Estimates, from a fitted model

For each compound: ML-estimated compression modulus [GPa]; ML-estimated atomic volume Ω [Å³]
CrHgSe4, 35.8, 24.2
Mo12NiRb4Se14, 32.3, 24.0
CoPdF6, 29.1, 12.33
Na(FeAs3)4, 114, 16.93
Cl7FeSn, 14.8, 26.2
Ge2Cu0.98Ag0.02, 90, 16.99
CEr2Mo3, 157, 17.34
Ca0.67Sr0.33WO4, 83, 13.40